Estimated by a model fitted to DFT

ML-estimated HSE06 predicts that F at a site normally held by C immediately neighbouring F on the C sublattice in 4H-SiC [P63mc] has a binding energy in the neutral charge state of 2.36 eV.
ML-estimated HSE06 predicts that Ba substituting for Zr and one Ti atom in place of a host Zr atom on neighbouring sites in monoclinic ZrO2 [P21/c] has a binding energy (positive if they attract) (Ba_Zr(0) + Ti_Zr(0) → Ba_Zr–Ti_Zr(0)) of 1.01 eV.
ML-HSE06 predicts that the nearest-neighbour configuration of Ag at a site normally held by Si and the F-on-Si substitution in silicon has a reaction energy gain for Ag_Si(0) + F_Si(+1) → Ag_Si–F_Si(+1) of 2.78 eV.
ML-estimated HSE06 gives C occupying one Ga site as a nearest neighbour of Fe on the Ga sublattice in monoclinic Ga2O3 an association energy for C_Ga(+1) + Fe_Ga(0) → C_Ga–Fe_Ga(+1) of 0.13 eV.
ML-predicted HSE06 predicts that the first-neighbour pair formed by one Co atom in an interstitial position and interstitial Co in MgO [Fm-3m] has a pair binding energy at total charge -1 of 0.8 eV.
estimated HSE06 predicts that a complex of Y at a Si site and a vacant Si site in β-Si3N4 has a binding energy when E_F lies at the conduction band's bottom of -0.86 eV.
ML-predicted HSE06 predicts that the Ga_O-Sn_Sc complex in cubic Sc2O3 [Ia-3] has a binding energy with pair and constituents neutral of 2.78 eV.
estimated HSE06 gives Ga occupying one Ti site immediately neighbouring one Zr atom in place of a host Ti atom in rutile TiO2 a defect-pair binding energy for Ga_Ti(-1) + Zr_Ti(0) → Ga_Ti–Zr_Ti(-1) of -0.05 eV.